Machine-learning estimates, not calculations

formula, theory, remark, work of separation [J/m²]
P4/mmm CoPt(001) on Im-3m Ir3Ge7(100), ML-predicted r2SCAN+rVV10, -, 3.6
tetragonal CdSnAs₂(110) with a monoclinic TiO(20-1) overlayer, ML-predicted r2SCAN+rVV10, this method failed a lab check: work of separation, 1.8
Pb(001)/V-terminated V₃Si(111) stack, ML-predicted r2SCAN+rVV10, "this method has passed no lab check, and failed one on pairs that react", 2.3
W(110)/LaGaO₃(120) stack, ML-predicted r2SCAN+rVV10, this method failed a lab check: a work of adhesion's change between two substrates, 2.1
TiAl(101) on N-ended MoN(11−20) (δ-MoN structure), ML-predicted r2SCAN+rVV10, "this method has passed no lab check, and failed one on pairs that react", 3.5
orthorhombic PdSi(111) with a hexagonal Zr(0001) overlayer, ML-predicted r2SCAN+rVV10, -, 3.9
Im-3m Fe(110) on P42/mnm RuO2(100), ML-predicted r2SCAN+rVV10, -, 3.8
rhombohedral KPrS₂(10-14) with a tetragonal YSi₂(001) overlayer, ML-predicted r2SCAN+rVV10, this method failed a lab check: work of separation, 0.6